ML estimates for possibly hypothetical materials (not calculations):

Calculations on PtSi(111) with a Rh(111) overlayer with ML-r2SCAN+rVV10 (remark: this method failed a lab check) yield a work of separation of 3.92 J/m².
With ML-r2SCAN+rVV10, we obtain for quartz-type GeO₂(0001) with an Al(111) overlayer (remark: this method failed a lab check) a work of separation of 0.45 J/m².
With ML-r2SCAN+rVV10, we obtain for CoO-ended PtCoO₂(011̄1) with a Cd(0001) overlayer (remark: this method failed a lab check) a work of separation of 1.76 J/m².
With ML-r2SCAN+rVV10, we obtain for W(110) on CaWO4(112) (scheelite structure) (remark: this method failed a lab check) a work of separation of 1.21 J/m².